Properties predicted by machine learning for materials that may not exist (not simulated directly)

Within ML-GGA-PBEsol, the (103) surface of Ta2NbW in P4/mmm is found to have a surface energy per unit area of 3.00 J m-2.
The (20-1) face of Ca$_2$Sc$_4$Bi$_3$O$_2$ in Cm, No. 8 was studied in ML-r²SCAN, where its surface energy per unit area equals 0.60 J m-2.
The (201) surface of Zr5Se in C2/m was studied in ML-r²SCAN, where its surface energy per unit area equals 1.44 J m-2.
Within ML-r²SCAN, the (121) face of BaMg$_5$Au$_2$ in Immm, No. 71 is found to have a surface energy per unit area of 0.72 J m-2.
The (110) face of LaPdSn$_3$ in Cmmm, No. 65 was studied in ML-r²SCAN, where its surface energy per unit area equals 0.84 J m-2.
The (001) face of titanyl sulfate in C2/c, No. 15 was studied in ML-r²SCAN, where its surface energy per unit area equals 0.68 J m-2.
Within ML-r²SCAN, the (111) face of W$_5$Ir$_2$B$_{14}$ in Pmmn, No. 59 is found to have a surface energy per unit area of 2.99 J m-2.
The (111) face of Hf$_2$Fe$_2$RhIrAl$_2$ in P-4m2, No. 115 was studied in ML-r²SCAN+rVV10, where its surface energy per unit area equals 3.04 J m-2.
Within ML-r²SCAN, the (013) face of VFe$_7$Co$_4$ in Immm, No. 71 is found to have a surface energy per unit area of 2.80 J m-2.
Within ML-r²SCAN+rVV10, the (010) surface of Ca8Sb4TeSe in P2/c is found to have a surface energy per unit area of 0.67 J m-2.
The (100) surface of Sc5InGa4 in P4/mmm was studied in ML-r²SCAN, where its surface energy per unit area equals 1.42 J m-2.
Within ML-r²SCAN, the (111) surface of MgMnS2 in P-4m2 is found to have a surface energy per unit area of 0.74 J m-2.